# Output of a DFT surrogate for known or invented materials

Formula, Space group, Case, Functional, Remark, Charge-state transition level (+1/0) referenced to the VBM [eV]
MgHgZn2S4, I-42m, Nd on Hg's site, ML-HSE06, further charges may be stable; 4f levels left out, 2.65
YAgMgF6, P4_2nm, substitutional barium impurity at the yttrium site, ML-r2SCAN with HSE06 band edges, further charges may be stable, 0.76
Sr3SiO, Pnma, Tm on Sr's site, ML-r2SCAN+rVV10 with HSE06 band edges, further charges may be stable; 4f levels left out, 0.70
MgSc2V2O8, C2, Cu on Mg's site, ML-r2SCAN with HSE06 band edges, further charges may be stable, 0.92
Er4AlSi4C10N13, R-3c, nitrogen monovacancy, ML-HSE06, further charges may be stable; 4f levels left out, 3.04
MgInAgSbTe3, P6_3, silver self-interstitial, ML-r2SCAN+rVV10 with HSE06 band edges, further charges may be stable, 0.76
MgMoO4, C2/m, substitutional chlorine impurity at the oxygen site, ML-r2SCAN with HSE06 band edges, further charges may be stable, 3.32
HfS2, P21/c, Cr on Hf's site, ML-r²SCAN, further charges may be stable, 0.19
YSc3Se6, P21/m, F on Se's site, ML-HSE06, further charges may be stable, 1.11
Cu2Ga2Te3S, C2, substitutional magnesium impurity at the copper site, ML-r2SCAN+rVV10 with HSE06 band edges, further charges may be stable, 1.43
β-TeO3, -, substitutional fluorine impurity at the oxygen site, ML-r2SCAN with HSE06 band edges, further charges may be stable, 2.89
Np2SbSe3, Cmc2_1, antisite selenium on the antimony sublattice, ML-r2SCAN with HSE06 band edges, further charges may be stable, 0.47
CdGaAsSe, Pca2_1, substitutional chromium impurity at the gallium site, ML-r2SCAN+rVV10 with HSE06 band edges, further charges may be stable, 0.37
ZnInGaO4, R3m, substitutional tin impurity at the gallium site, ML-HSE06, further charges may be stable, 3.01
Zn2Si2As3P, C2, arsenic monovacancy, ML-r2SCAN with HSE06 band edges, further charges may be stable, 0.60
LiAuF4, C2/c, substitutional sulfur impurity at the fluorine site, ML-r2SCAN with HSE06 band edges, further charges may be stable, 1.92
AgCd2InS4, I-42m, substitutional promethium impurity at the cadmium site, ML-HSE06, further charges may be stable; 4f levels left out, 1.75
Ba2AlGeN, P2_1/m, germanium monovacancy, ML-HSE06, further charges may be stable, 0.48
Cu6NbVTe8, P-42m, Sb on Te's site, ML-r2SCAN+rVV10 with HSE06 band edges, further charges may be stable, 0.03
AgMg3GaS5, P1, substitutional nickel impurity at the magnesium site, ML-r2SCAN with HSE06 band edges, further charges may be stable, 0.51
Y6SeO12, R-3, F on O's site, ML-HSE06, further charges may be stable, 2.64
Ca3Mg3Sb2N2, P6_3/mmc, substitutional aluminum impurity at the magnesium site, ML-r2SCAN+rVV10 with HSE06 band edges, further charges may be stable, 1.51
AgCdPO4, P21/c, interstitial Ag, ML-HSE06, further charges may be stable, 2.66
In3PO4, P6_3, hydrogen at an interstitial site, ML-r2SCAN with HSE06 band edges, further charges may be stable, 0.58
SrCaMg2F8, I-4, magnesium monovacancy, ML-r2SCAN with HSE06 band edges, further charges may be stable, 1.46
Zn2BeWN4, Pmn21, Be on Zn's site, ML-HSE06, further charges may be stable, 0.03
LiCdPO4, Pna21, Ca on P's site, ML-HSE06, further charges may be stable, 1.15
EuAlAs2, I-42d, aluminum self-interstitial, ML-r2SCAN with HSE06 band edges, further charges may be stable, 0.93
In3AlP4, P-43m, substitutional cobalt impurity at the aluminum site, ML-r2SCAN with HSE06 band edges, further charges may be stable, 0.16
CsMg4B3N6, P21/c, interstitial Cs, ML-HSE06, further charges may be stable, 3.45
Sn7HfO16, Immm, hafnium monovacancy, ML-HSE06, further charges may be stable, 1.23
Cd2GeSiAs4, I-4, arsenic monovacancy, ML-HSE06, further charges may be stable, 0.41